Estimates for ideal, clean interfaces

K3AuO(100) covered by LiPb(11-20) by estimated r2SCAN+rVV10 (remark: this method failed a lab check: work of separation) -> work per unit area to separate the interface into two free surfaces 0.54 J/m^2
P6/mmm NbB2(0001) on Fm-3m ZrO2(111) by estimated r2SCAN+rVV10 (remark: this method failed a lab check: work of separation) -> work per unit area to separate the interface into two free surfaces 2.27 J/m^2